Estimated by a model fitted to DFT

ML-estimated r²SCAN+rVV10 gives Pm-3m YPt3(110) on Amm2 BaTiO3(100) (remark: this method failed a lab check: work of separation) an interface separation energy of 1.96 J m-2.

ML-estimated r²SCAN+rVV10 predicts that R-3c AlF3(10-14) on R-3m KYS2(10-14) has an interface separation energy of 0.63 J m-2.

ML-estimated r²SCAN+rVV10 predicts that the MgAu(110)/Ga2Se3(010) interface (remark: this method failed a lab check: work of separation) has an interface separation energy of 1.01 J m-2.

ML-estimated r²SCAN+rVV10 gives the V8N(110)/PtAs2(100) interface (remark: this method failed a lab check: work of separation) an interface separation energy of 3.86 J m-2.

ML-estimated r²SCAN+rVV10 predicts that the Nb2GaC(0001)/AgScO2(01-12) interface (remark: this method failed a lab check: work of separation) has an interface separation energy of 2.75 J m-2.

ML-estimated r²SCAN+rVV10 predicts that Fm-3m LuS(100) on P6/mmm HfB2(0001) has an interface separation energy of 3.44 J m-2.

ML-estimated r²SCAN+rVV10 predicts that the LaCuO3(11-20)/FePt(100) interface has an interface separation energy of 3.52 J m-2.

ML-estimated r²SCAN+rVV10 gives Fdd2 PtF4(010) on Fm-3m Ar(111) an interface separation energy of 0.22 J m-2.

ML-estimated r²SCAN+rVV10 predicts that the HfSe2(0001)/Mg2Sn(111) interface has an interface separation energy of 0.63 J m-2.

ML-estimated r²SCAN+rVV10 gives the VN(100)/AgScO2(11-20) interface (remark: this method failed a lab check: work of separation) an interface separation energy of 1.22 J m-2.

ML-estimated r²SCAN+rVV10 gives P-62m Pt2Ge(11-21) on Pm-3m LaPd3(111) an interface separation energy of 2.92 J m-2.

ML-estimated r²SCAN+rVV10 predicts that the ZnO2H2(010)/SrMg2Sb2(10-11) interface has an interface separation energy of 1.1 J m-2.

ML-estimated r²SCAN+rVV10 gives the V(110)/TiH2(101) interface an interface separation energy of 3.73 J m-2.

ML-estimated r²SCAN+rVV10 predicts that P6222 NbGe2(0001) on R-3m GeSb2Te4(0001) (remark: this method failed a lab check: work of separation) has an interface separation energy of 1.05 J m-2.

ML-estimated r²SCAN+rVV10 predicts that the ZrTe2(0001)/NiGe(101) interface has an interface separation energy of 1.01 J m-2.

ML-estimated r²SCAN+rVV10 gives the WSi2(001)/NdPO4(010) interface (remark: this method failed a lab check: work of separation) an interface separation energy of 0.87 J m-2.